Approximate values from a learned model for real and hypothetical materials:

Crystal & Symmetry & Theory & Static dielectric constant ε_0 \\
\hline
tetragonal MoNb5Li5O18 & No. 139 & ML-r2SCANh & 61 \\